Surrogate-model predictions for known or invented materials:

We ran ML-r2SCAN+rVV10 on a learned potential's paths on Se migration by the vacancy mechanism in BaSe [Fm-3m] (charge: -2, path: the easiest) and found that its migration barrier is 1.6 eV.
When Ca and Mo on each other's sites in Ca4Mo2O [I41/amd] (charge: 0) is calculated with ML-DFT-r2SCAN, the energy to exchange two nearby atoms is 2.6 eV.
We ran ML-DFT-r2SCAN on TaFeCo₃Mo₄As₃ [Pnma, #62] and found that its shear modulus is 108 GPa.
We ran ML-DFT-r2SCAN on Y3Rh2P2 [Pbcm] and found that its plasma frequency is 1.8 eV.
We ran ML-DFT-r2SCAN on the MgCdS₂(011̄1) surface [P3m1, #156] and found that its ionization energy is 6.2 eV.
We ran ML-r2SCAN+rVV10 with HSE06 band edges on a CuPd(110)/Y₂SiO₅(1̄11) (X2 oxyorthosilicate type) stack and found that its electron barrier is 3.4 eV.
We ran ML-r2SCAN+rVV10 on amorphous Ge14Ti24Te38Se24 (remark: a learned potential made the glass) and found that its Young's modulus is 30 GPa.
When Ga(010) on Sc2Si2O7(111) (thortveitite structure) is calculated with ML-r2SCAN+rVV10 (remark: this method failed a lab check), the work of separation is 0.6 J/m².